Predictions of a model fitted to DFT for known or invented materials:

At the ML-r²SCAN+rVV10 level, Cu2 Sb1 Te4 Y1 (I-4) shows a ⟨ωph⟩ of 107 1/cm.
According to ML-r2SCAN, Bi16 O48 Sc15 Tl1 (R3) has a ⟨ωph⟩ of 302 1/cm.
At the ML-r²SCAN+U level, O12 Sn3 Sr4 Ti1 (Pmm2) shows a ⟨ωph⟩ of 315 1/cm.
According to ML-r2SCAN, Cr1 Ge1 Hf1 (P4/nmm) has a ⟨ωph⟩ of 173 1/cm.
At the ML-r²SCAN+rVV10 level, Cl1 O1 Sc1 (Pmmn) shows a ⟨ωph⟩ of 299 1/cm.
At the ML-r2SCAN level, Al8 Cu1 Rh2 (C2/m) shows a ⟨ωph⟩ of 235 1/cm.
According to ML-r²SCAN+rVV10, AgNbTe3 (P21/m) has a ⟨ωph⟩ of 120 1/cm.
At the ML-r2SCAN level, Ra3Po3Bi2Cl (C2/m) shows a ⟨ωph⟩ of 72 1/cm.
At the ML-r²SCAN+rVV10 level, CuMnSi2Se6 (C2) shows a ⟨ωph⟩ of 183 1/cm.
According to ML-r²SCAN+rVV10, Ca5 F1 In3 (I4/mcm) has a ⟨ωph⟩ of 137 1/cm.
At the ML-r2SCAN level, C2 Hg1 O6 Rb2 (C2/m) shows a ⟨ωph⟩ of 452 1/cm.
At the ML-r2SCAN level, Cd1 La1 O1 P1 (P4/nmm) shows a ⟨ωph⟩ of 204 1/cm.
According to ML-r2SCAN, As4 Si11 (P-31m) has a ⟨ωph⟩ of 280 1/cm.
At the ML-r²SCAN+rVV10 level, KLaCd2Te2S2 (P-3m1) shows a ⟨ωph⟩ of 126 1/cm.
At the ML-r2SCAN level, Ba3 O4 (I4mm) shows a ⟨ωph⟩ of 205 1/cm.
According to ML-r2SCAN, Ba1 Ge2 Pd2 (I4/mmm) has a ⟨ωph⟩ of 117 1/cm.
At the ML-r2SCAN level, Bi2 Cl1 O4 Pr1 (P4/mmm) shows a ⟨ωph⟩ of 248 1/cm.
At the ML-r2SCAN level, Al6 Ga4 Hg3 Se19 Te3 (P1) shows a ⟨ωph⟩ of 162 1/cm.
According to ML-r²SCAN+U, ZnMnO(PO4) (C2/c) has a ⟨ωph⟩ of 445 1/cm.
At the ML-r²SCAN+rVV10 level, Ge1 Sc3 Se2 (P4/mmm) shows a ⟨ωph⟩ of 177 1/cm.
At the ML-r2SCAN level, RbMn4Au7F32 (Pmn21) shows a ⟨ωph⟩ of 274 1/cm.
According to ML-r²SCAN+rVV10, PtTe4 (P21/c) has a ⟨ωph⟩ of 107 1/cm.
At the ML-r2SCAN level, Hg3 La1 (P63/mmc) shows a ⟨ωph⟩ of 67 1/cm.
At the ML-r2SCAN level, Al1 F1 Ge1 Sr1 (P3m1) shows a ⟨ωph⟩ of 200 1/cm.
At the ML-r2SCAN level, Cu2 Ir1 O5 (C2/c) shows a ⟨ωph⟩ of 358 1/cm.
At the ML-r2SCAN level, Ba1 Be2 N2 (I4/mmm) shows a ⟨ωph⟩ of 482 1/cm.
At the ML-r²SCAN+U+rVV10 level, Br3 Co1 Rb1 (P63/mmc) shows a ⟨ωph⟩ of 103 1/cm.
At the ML-r2SCAN level, Co2 Ti1 (Cmcm) shows a ⟨ωph⟩ of 204 1/cm.
At the ML-r²SCAN+U level, As4 Ga3 O24 Ta3 V3 (P42nm) shows a ⟨ωph⟩ of 382 1/cm.
At the ML-r²SCAN+U level, Ni7 O42 P12 S6 W1 (F-43m) shows a ⟨ωph⟩ of 496 1/cm.
At the ML-r2SCAN level, TaRuPt2 (P4/mmm) shows a ⟨ωph⟩ of 144 1/cm.
At the ML-r2SCAN level, Ca1 Mg3 O4 (Cmmm) shows a ⟨ωph⟩ of 358 1/cm.